Estimated by a model fitted to DFT

- θ-aluminum(III) oxide (space group C2/m), migration of the Ru interstitial, charge state 0: ML-hybrid DFT (HSE06) migration barrier 0.63 eV
- wurtzite beryllium monoxide (space group P63mc), migration of the Se interstitial, charge state +1: ML-estimated DFT (r2SCAN) migration barrier 1.7 eV
- ZnTe (space group F-43m), Si on Zn's site next to interstitial Te: surrogate hybrid DFT (HSE06) binding energy (Fermi level at the valence band maximum, positive = bound) 0.04 eV
- low quartz (silicon(IV) oxide), interstitial vanadium next to a vacant O site: ML-predicted hybrid DFT (HSE06) (remark: shallow levels aren't counted) ε(+4/+2) − Ev 1.02 eV